Estimated by a model fitted to DFT

estimated r²SCAN+rVV10 gives sodium(100) grown on CaAgP(10-10) (remark: this method failed a lab check: work of separation) an ideal work of separation of 1.17 J m-2.
estimated r²SCAN+rVV10 predicts that LiPd(10-10) grown on copper indium oxide (11-20) (remark: this method failed a lab check: work of separation) has an ideal work of separation of 1.94 J m-2.
estimated r²SCAN+rVV10 gives the orthorhombic perovskite-type sodium tantalate (010)/lead(111) interface (remark: this method failed a lab check: a work of adhesion's change between two substrates) an ideal work of separation of 0.45 J m-2.
estimated r²SCAN+rVV10 gives ditungsten carbide (101) grown on nickel ditelluride (0001) an ideal work of separation of 2.51 J m-2.
estimated r²SCAN+rVV10 predicts that Pnma NiSi(011) on I41/amd TbAsO4(110) (remark: this method failed a lab check: work of separation) has an ideal work of separation of 1.3 J m-2.
estimated r²SCAN+rVV10 predicts that P-62m Pt2Ge(10-11) on P4/mmm CuAu(101) has an ideal work of separation of 2.53 J m-2.
estimated r²SCAN+rVV10 gives perovskite calcium stannate (010) grown on ceria(110) an ideal work of separation of 1.58 J m-2.
estimated r²SCAN+rVV10 gives terbium(0001) grown on 6H silicon carbide (10-10) (remark: this method failed a lab check: work of separation) an ideal work of separation of 4.6 J m-2.
estimated r²SCAN+rVV10 predicts that Pt2Si3(0001) grown on zirconium monotelluride (10-10) has an ideal work of separation of 1.26 J m-2.
estimated r²SCAN+rVV10 predicts that NbRu(111) grown on Ni3Sn4(100) has an ideal work of separation of 4.03 J m-2.
estimated r²SCAN+rVV10 gives cubic tantalum nitride (100) grown on potassium aurate (001) (remark: this method failed a lab check: work of separation) an ideal work of separation of 0.27 J m-2.
estimated r²SCAN+rVV10 predicts that P63/mmc Hf3Al3C5(0001) on Pm-3m LaCd(111) has an ideal work of separation of 2.39 J m-2.
estimated r²SCAN+rVV10 predicts that hafnium dodecaboride (111) grown on neodymium nitride (100) (remark: this method failed a lab check: work of separation) has an ideal work of separation of 2.46 J m-2.
estimated r²SCAN+rVV10 predicts that tetragonal yttrium disilicide (001) grown on TbMg(110) has an ideal work of separation of 2.2 J m-2.
estimated r²SCAN+rVV10 gives La4Ti3O12(0001) grown on La2Pd2O5(110) an ideal work of separation of 1.73 J m-2.
estimated r²SCAN+rVV10 predicts that CaTi2O4(010) grown on magnesium fluoride (110) (remark: this method failed a lab check: work of separation) has an ideal work of separation of 1.1 J m-2.